β-Ga1.75In0.25O3–β-Al0.75In0.5Ga0.75O3 heterointerface on a (−201) β-Al0.75Ga1.25O3 substrate by an ML model of a dielectric-dependent hybrid + spin-orbit coupling (remark: this method failed a lab check) -> band offset CBM(second layer) − CBM(first layer) 0.2 eV
melt-quenched amorphous Si0.84Mg0.16O1.183N0.438 by ML-r²SCAN (remark: a learned potential made the glass) -> estimated Eg including tail states 3.7 eV
MnRhGa2 (P4/mmm, No. 123) by ML-r²SCAN -> plasma frequency ωp 4.8 eV
CaSc2Ga6 (Fd-3m, No. 227), (111) face by ML-r²SCAN -> E_vac − EF 3.6 eV
In0.1875Al0.125Ga0.6875As0.75P0.25/Si0.875Sn0.125 on Ge0.90625Sn0.09375(001) by ML-HSE06 + spin-orbit coupling (remark: this method failed a lab check) -> band offset VBM(first layer) − VBM(second layer) -0.2 eV
Ta2P (P63/mmc, No. 194), (0001) face by ML-r²SCAN -> surface energy γ 2.2 J/m^2
Ag3Ga2N3 (Cmc21, No. 36) by ML-r2SCAN+rVV10 -> E_f 0.1 eV atom⁻¹
LiZnSb (F-43m, No. 216) by ML-r²SCAN -> high-frequency dielectric constant 13
CsGe2As3 (C2/c, No. 15) by ML-r²SCAN -> conduction-band effective mass 0.3 m_0
Nb5Mn4P4 (Immm, No. 71) by ML-r²SCAN -> bulk resistivity at room temperature 91 μΩ cm
Sn in Ru at 500 K by ML-r²SCAN -> Gibbs energy of GB segregation -0.7 eV
amorphous yttrium silicon magnesium oxynitride (Si/(Y+Si+Mg) = 0.39, Mg/(Y+Si+Mg) = 0.22, N/(N+O) = 0.07) by ML-HSE (remark: a learned potential made the glass) -> estimated Eg including tail states 4.9 eV
melt-quenched amorphous 68.1B2O3-23MgO-4.4La2O3-4.4P2O5 (mol%) by ML-r2SCAN+rVV10 (remark: a learned potential made the glass) -> Young's modulus (Y) 49 GPa
Ga0.5625Al0.4375Sb–In0.5625Ga0.4375As0.8125Sb0.1875 heterointerface on a (001) In0.75Al0.25As substrate by ML-HSE06 + spin-orbit coupling (remark: this method failed a lab check) -> band offset VBM(first layer) − VBM(second layer) 0.4 eV
C11H12Nb2O4S (P-1, No. 2) by ML-r2SCAN+rVV10 -> mh* 10 m_0
CuVO3 (R-3), F on O's site by ML-HSE (remark: further charges may be stable) -> (+1/0) charge transition level above the VBM 0.6 eV
orthorhombic InBr (010)/cubic YNiBi (110) heterojunction, lattice match 3 by ML-r2SCAN+rVV10 with HSE06 band edges -> band offset VBM(film) − VBM(substrate) -1.1 eV
CdSe–Cd0.875Hg0.125Se heterointerface on a (110) ZnTe substrate by ML-HSE06 + spin-orbit coupling (remark: this method failed a lab check) -> band offset VBM(first layer) − VBM(second layer) -0.1 eV
melt-quenched amorphous Si0.91Sr0.09O0.955N0.637 by ML-r2SCAN+rVV10 (remark: a learned potential made the glass) -> energy of formation -2.2 eV atom⁻¹
interface between K (110) and rutile-structured SnO2 (110) by ML-r2SCAN+rVV10 with HSE06 band edges -> n-type barrier height -0.7 eV
Ca[Sc(OH)4]2 (C2/m, No. 12) by ML-HSE -> high-frequency dielectric constant 2.8
PdAl3 (Cmcm, No. 63), (131) face by ML-r²SCAN -> E_vac − EF 4.4 eV
Gd3FeSnMo4P12 (Pbam), (100) surface by ML-r²SCAN -> surface energy γ 1.2 J/m^2
Pca21 HfO2(100) on Pnnm In4Se3(010) by ML-r2SCAN+rVV10 (remark: this method failed a lab check) -> work of separation 0.4 J/m^2
Y2AlSi3 (P6/mmm, No. 191), (11-21) face by ML-r²SCAN -> surface energy γ 0.8 J/m^2
Ti6Ni2C (C2/m, No. 12) by ML-r²SCAN -> shear modulus G 57 GPa
Ti3MnFe9O20 (Cc, No. 9) by ML-PBEsol+U -> static dielectric constant 25
tetragonal FePt (100) on a trigonal ZrSe2 (0001) substrate by ML-r2SCAN+rVV10 (remark: this method failed a lab check) -> work of separation 1.4 J/m^2
Mo2Ga2N (P63/mmc, No. 194) by ML-r²SCAN -> orientation-averaged linear expansion coefficient α(300 K) 8 ×10⁻⁶ K⁻¹
melt-quenched amorphous Ge18Si14Se61Te7 by ML-r²SCAN (remark: a learned potential made the glass) -> static dielectric constant ε0 8
SrIrAs (I41, No. 80) by ML-r²SCAN -> shear modulus G 33 GPa
Hf2IrIn (P2/m, No. 10) by ML-r²SCAN -> E_f -0.7 eV atom⁻¹